Estimates, from a fitted model

Columns: ML-estimated average atomic volume [Å³]; ML-estimated Debye temperature Θ_D [K]
Fe2H6C4SeCl4 | 14.9, 230
Ga8P7Sb | 21, 410
KNa2Li4B7O14 | 10.3, 520